Estimates, from a fitted model

For each compound: ML-estimated relative permittivity; ML-estimated highest phonon frequency [meV]; ML-estimated fundamental gap [electronvolts]; ML-estimated Debye temperature [kelvins]; ML-estimated isotropic shear modulus [gigapascals]
Sr4MgTa4O15: 30.5 111 4.3 410 74
Sr₄Sb₂O: 22.5 36.0 1.3 240 29
SeF₆: 3.59 104 6.8 150 4.3
LaMg2VSi4O14: 8.7 138 3.6 580 60
BiS₂TeY: 42.8 34.3 0.64 200 22
Ba2InLa0.036Nb0.97O6.05Ta0.03: 30.1 98.8 3.7 450 80
BiSbSO2: 121 66.8 1.6 230 29
TlNbI4O: 17.4 63.2 1.2 120 10
Ag₃Tb₃Te₂O₁₂: 13.3 90.9 2.7 340 48
CaNi3Ti4O12: 56 95.8 2.2 660 110
SmP3C3BClO13: 5.5 213 6.1 360 20
Bi₄K₆O₉ [P1̄]: 10.9 73.3 2.7 200 15
Sm₀.₆Nd₀.₄ScO₃: 23.8 84.5 5.4 510 90
YP₃H₂O₁₀: 6.2 251 7.8 440 29
Li3MnPCO7: 7.6 188 5.5 520 36
Ho₃In₀.₀₁B₀.₉₉WO₉: 15.8 152 3.9 400 63
GeCF8: 3.12 170 9.6 200 6.6
LiO₃Br: 6.6 102 5.7 320 19
PtAg₂O₃: 12.1 73.6 1.0 210 25
Sr5Si2O9: 12.9 122 6.1 440 50
EuBa₂PO₆: 18.4 113 3.4 360 51
MgAs₂O₆: 9.6 96.9 5.1 620 90
ZnTl₂TeSe: 25.5 23.0 1.0 140 14
YbSnNbO6: 20.4 103 3.9 470 77